These calculated values have been blurred a little, so none is exact

Sr on Hf's site in HfZrO4 in Pc (an ordered alloy) was studied in approximate hybrid DFT (HSE06) (remark: the host may rearrange around Sr_Hf(+2); the host may rearrange around Sr_Hf(+1)), where its double donor level (2+/1+) above Ev equals 0.57 eV.
The (Y_Zr–Ti_Zr) defect complex in monoclinic zirconium dioxide was studied in approximate hybrid DFT (HSE06) (remark: the host may rearrange around Ti_Zr–Y_Zr(+1); the host may rearrange around Ti_Zr(+2); the host may rearrange around Y_Zr(+1)), where its Eb (Fermi level at the host's own trapped hole's level, positive = bound) equals 0.08 eV.
Y on La's site next to interstitial H in hexagonal La2O3 in P-3m1 was studied in approximate hybrid DFT (HSE06), where its transition level (1+/1-) above Ev equals 3.34 eV.
A N_O center in α-quartz silica was studied in approximate hybrid DFT (HSE06), where its donor level (1+/0) below Ec equals 6.8 eV.
W migration by the vacancy mechanism in Al in Fm-3m (fcc, on Al's site, paired with a vacancy of Al) was studied in approximate DFT (r2SCAN), where its 3D migration barrier equals 2.85 eV.
The (Mg_C–B_C) defect complex in cubic carbon in Fd-3m was studied in approximate hybrid DFT (HSE06), where its Eb (neutral defects, positive = bound) equals 2.85 eV.
Within approximate hybrid DFT (HSE06), the (In_Si–Au_Si) defect complex in silicon is found to have an Eb (neutral defects, positive = bound) of 0.53 eV.
Within approximate hybrid DFT (HSE06), the (H_i–Sn_In) defect complex in indium phosphide is found to have a transition level (2+/0) above Ev of 0.79 eV.
F on O's site next to a vacancy of Si in ZrSiO4 in I41/amd was studied in approximate hybrid DFT (HSE06) (remark: F_O–v_Si can rearrange into a lower defect; the host may rearrange around F_O(-1); v_Si can rearrange into a lower defect), where its Eb (Fermi level at the host's own trapped electron's level, positive = bound) equals 1.65 eV.
The (Cu_i–Lu_Hf) defect complex in monoclinic hafnia was studied in approximate hybrid DFT (HSE06), where its donor level (1+/0) above Ev equals 2.63 eV.
Within approximate hybrid DFT (HSE06), the (Se_As–In_Ga) defect complex in gallium arsenide is found to have an Eb ((In_Ga-Se_As)^{1+} from In_Ga^{0} + Se_As^{1+}, positive = bound) of 0.61 eV.
Within approximate hybrid DFT (HSE06), the (V_F–La_Ca) defect complex in cubic calcium fluoride is found to have an acceptor level (0/1-) above Ev of 8.96 eV.
Within approximate hybrid DFT (HSE06), the (V_O–N_O) defect complex in rhombohedral LAO is found to have a double donor level (2+/1+) above Ev of 1.61 eV.
The (V_Si–C_Si) defect complex in zinc-blende silicon carbide was studied in approximate hybrid DFT (HSE06) (remark: C_Si–v_Si(+1) can rearrange into a lower defect; C_Si–v_Si can rearrange into a lower defect; v_Si(+1) can rearrange into a lower defect; v_Si can rearrange into a lower defect), where its Eb (p-type limit, EF = Ev, positive = bound) equals 0.95 eV.
Within approximate hybrid DFT (HSE06), P migration by the interstitial mechanism in YF3 in Pnma (orthorhombic, charge +5) (remark: 1 of the search's elastic bands or relaxations gave no result, which could hide a lower path) is found to have a [0 1 0] migration barrier of 3.17 eV.
A vacancy of Ge next to interstitial O in zinc-blende SiGe in F-43m (an ordered alloy) was studied in approximate hybrid DFT (HSE06) (remark: the host may rearrange around v_Ge–O_i(-1); v_Ge–O_i can rearrange into a lower defect), where its acceptor level (0/1-) above Ev equals 1.03 eV.
The (H_i–V_Zn) defect complex in zinc oxide was studied in approximate hybrid DFT (HSE06), where its Eb (neutral defects, positive = bound) equals 4.19 eV.
Within approximate hybrid DFT (HSE06), C on N's site next to C on N's site in beta-Si3N4 in P63/m is found to have an Eb (neutral defects, positive = bound) of 1.99 eV.
The (S_N–Ca_Al) defect complex in aluminum nitride was studied in approximate hybrid DFT (HSE06), where its Eb ((Ca_Al-S_N)^{1+} from Ca_Al^{0} + S_N^{1+}, positive = bound) equals -0.37 eV.
Within approximate hybrid DFT (HSE06), a vacancy of O next to a vacancy of O in theta-Al2O3 in C2/m (remark: at or just beyond a band edge in HSE06) is found to have a double acceptor level (1-/2-) above Ev of 7.45 eV.
Ga on Sn's site next to Zn on Sn's site in rutile SnO2 in P42/mnm was studied in approximate hybrid DFT (HSE06) (remark: the host may rearrange around Ga_Sn–Zn_Sn(0); the host may rearrange around Ga_Sn–Zn_Sn(-1)), where its acceptor level (0/1-) above Ev equals 0.84 eV.
Within approximate hybrid DFT (HSE06), the (H_i–N_O) defect complex in quartz-type germania is found to have a double donor level (2+/1+) above Ev of -0.16 eV.
The (Li_i–V_Ge) defect complex in germanium was studied in approximate hybrid DFT (HSE06) (remark: the atom fills the vacancy), where its Eb ((V_Ge-Li_i)^{2-} from V_Ge^{3-} + Li_i^{1+}, positive = bound) equals 1.34 eV.
The (V_B–Mg_B) defect complex in hexagonal boron nitride was studied in approximate hybrid DFT (HSE06) (remark: Mg_B–v_B(0) can rearrange into a lower defect; Mg_B–v_B(0) has rearranged away from the named sites; Mg_B–v_B can rearrange into a lower defect; v_B can rearrange into a lower defect), where its Eb (neutral defects, positive = bound) equals 3.39 eV.
Within approximate hybrid DFT (HSE06), the (Fe_Ga–Ca_Ga) defect complex in monoclinic gallium(III) oxide is found to have an Eb (EF = Ev + Eg/2, positive = bound) of 0.65 eV.
Within approximate hybrid DFT (HSE06), the (V_Si–F_O) defect complex in sinoite (disilicon dinitride oxide) (remark: the host may rearrange around F_O–v_Si(0); v_Si can rearrange into a lower defect) is found to have an Eb ((F_O-V_Si)^{0} from F_O^{1+} + V_Si^{1-}, positive = bound) of 3.57 eV.
Within approximate hybrid DFT (HSE06), the (Cd_Ga–B_Ga) defect complex in gallium nitride is found to have an Eb ((B_Ga-Cd_Ga)^{1-} from B_Ga^{0} + Cd_Ga^{1-}, positive = bound) of 0.1 eV.
Within approximate hybrid DFT (HSE06), the (V_Zn–Ga_Zn) defect complex in monoclinic IGZO in P2/m (alloy in an ordered configuration) (remark: the host may rearrange around v_Zn(0)) is found to have an Eb (neutral defects, positive = bound) of 2.06 eV.
Within approximate hybrid DFT (HSE06), N on O's site next to N on O's site in Cu2O in Pn-3m is found to have an Eb ((N_O-N_O)^{1+} from N_O^{0} + N_O^{1+}, positive = bound) of 0.13 eV.
Within approximate hybrid DFT (HSE06), platinum hopping between interstitial positions in wurtzite beryllium oxide in P6_3mc (q = +2) is found to have a 3D migration barrier of 1.01 eV.
Nickel hopping between interstitial positions in gallium antimonide (q = 0) was studied in approximate DFT (r2SCAN), where its 3D migration barrier equals 0.52 eV.
Within approximate hybrid DFT (HSE06), the (V_Cd–Ga_Cd) defect complex in cadmium telluride is found to have an Eb ((Ga_Cd-V_Cd)^{1-} from Ga_Cd^{1+} + V_Cd^{2-}, positive = bound) of 0.56 eV.